Surrogate-model predictions

P63/mmc NbSe2(0001) on R-3m MoB2(10-14) / surrogate r2SCAN+rVV10 / work of separation: 1.2 J/m²
monoclinic NbTe2(20-1) on a cubic InSb(110) substrate / surrogate r2SCAN+rVV10 (remark: this method failed a lab check: work of separation) / work of separation: 0.3 J/m²
tetragonal Hf2Si(001) on an orthorhombic ZrPtGe(001) substrate / surrogate r2SCAN+rVV10 / work of separation: 4.1 J/m²
TiSi2(111) [Fddd] on a δ-Ni2Si(101) substrate / surrogate r2SCAN+rVV10 / work of separation: 3.4 J/m²
fcc Cu(110) on a tetragonal Sn(101) substrate / surrogate r2SCAN+rVV10 / work of separation: 2.2 J/m²
hexagonal YB2(10-11) on a MAX-phase Ti2GaN(0001) substrate / surrogate r2SCAN+rVV10 / work of separation: 3.7 J/m²
orthorhombic TiGe2(010) on a hexagonal MgTe(10-10) substrate / surrogate r2SCAN+rVV10 (remark: this method failed a lab check: work of separation) / work of separation: 0.7 J/m²
Y(0001) on a BaO-terminated BaSnO3(001) substrate / surrogate r2SCAN+rVV10 (remark: this method failed a lab check: a work of adhesion's change between two substrates) / work of separation: 1.3 J/m²
Ga(010) on a CaO(001) substrate / surrogate r2SCAN+rVV10 (remark: this method failed a lab check: a work of adhesion's change between two substrates) / work of separation: 0.7 J/m²
P63/mmc Er(10-11) on I4/mmm VNi3(101) / surrogate r2SCAN+rVV10 / work of separation: 4.2 J/m²
tetragonal Zr3Te(100) on a cubic AlP(110) substrate / surrogate r2SCAN+rVV10 (remark: this method failed a lab check: work of separation) / work of separation: 2.1 J/m²
Na(110) on an OsO2(101) substrate / surrogate r2SCAN+rVV10 (remark: this method has passed no lab check, and failed one on pairs that react) / work of separation: 1.7 J/m²
NaCl-type ThGe(100) on a cubic SrZrO3(100) substrate / surrogate r2SCAN+rVV10 (remark: this method failed a lab check: work of separation) / work of separation: 2.1 J/m²
fcc Pt(111) on an orthorhombic Ir3Si4(100) substrate / surrogate r2SCAN+rVV10 / work of separation: 4.4 J/m²
hexagonal MoTe2(0001) on a trigonal Ge2Sb2Te5(0001) substrate / surrogate r2SCAN+rVV10 / work of separation: 0.3 J/m²
orthorhombic ZrSi(001) on a hexagonal K3As(0001) substrate / surrogate r2SCAN+rVV10 (remark: this method failed a lab check: work of separation) / work of separation: 0.9 J/m²
P63/m Nb3S4(10-10) on Fm-3m K2SnCl6(100) / surrogate r2SCAN+rVV10 (remark: this method failed a lab check: work of separation) / work of separation: 0.8 J/m²
cubic RuSi(100) on a rhombohedral AgScO2(01-12) substrate / surrogate r2SCAN+rVV10 / work of separation: 1.7 J/m²
chalcopyrite ZnSnSb2(110) on an orthorhombic YF3(010) substrate / surrogate r2SCAN+rVV10 / work of separation: 0.3 J/m²
Pmmn Cu3Al(001) on P-3m1 La2O2S(0001) / surrogate r2SCAN+rVV10 (remark: this method failed a lab check: work of separation) / work of separation: 0.9 J/m²
hexagonal Cr2AlC(0001) on a hexagonal Zn(0001) substrate / surrogate r2SCAN+rVV10 / work of separation: 3.5 J/m²
cubic BaSnO3(110) on an orthorhombic SiSe2(010) substrate / surrogate r2SCAN+rVV10 / work of separation: 0.3 J/m²
zinc-blende BeTe(111)B on a rhombohedral TlBiS2(0001) substrate / surrogate r2SCAN+rVV10 / work of separation: 0.4 J/m²
cubic HfW2(111) on a rhombohedral TlSbTe2(01-12) substrate / surrogate r2SCAN+rVV10 (remark: this method failed a lab check: work of separation) / work of separation: 2.9 J/m²
P63/mmc NiSb(0001) on R-3m Al4C3(0001) / surrogate r2SCAN+rVV10 (remark: this method failed a lab check: work of separation) / work of separation: 2.4 J/m²
P63mc GaN(10-10) on R-3m RbNdO2(10-14) / surrogate r2SCAN+rVV10 / work of separation: 1 J/m²
CsCl-type NdZn(110) on a rhombohedral InF3(0001) substrate / surrogate r2SCAN+rVV10 (remark: this method failed a lab check: work of separation) / work of separation: 2.4 J/m²
hexagonal NbSi2(10-11) on a hexagonal Ru(0001) substrate / surrogate r2SCAN+rVV10 / work of separation: 4.8 J/m²
rosiaite-type PbSb2O6(11-20) on a perovskite NdGaO3(110) substrate / surrogate r2SCAN+rVV10 / work of separation: 2 J/m²
hexagonal AlB2(10-12) on a tetragonal TaO2(100) substrate / surrogate r2SCAN+rVV10 / work of separation: 0.9 J/m²
SnSe(100) [Pnma] on a cubic CsBr(110) substrate / surrogate r2SCAN+rVV10 / work of separation: 0.3 J/m²
Pm-3m LaPb3(100) on Fm-3m K2Te(111) / surrogate r2SCAN+rVV10 (remark: this method failed a lab check: work of separation) / work of separation: 0.4 J/m²